Output of a DFT surrogate:

Formula & Theory & Remark & Dielectric constant κ (static) \\
\hline
a-Hf–Ti–O–N (34.6 at.% Hf, 3.8 at.% Ti, 30.8 at.% O and 30.8 at.% N) & ML-DFT-r2SCAN & a learned potential made the glass & 25.9 \\
a-Si–Zr–Al–Hf–O (16 at.% Si, 12.2 at.% Zr, 4.1 at.% Al, 1.7 at.% Hf and 66 at.% O) & ML-DFT-r2SCAN & a learned potential made the glass & 9.6 \\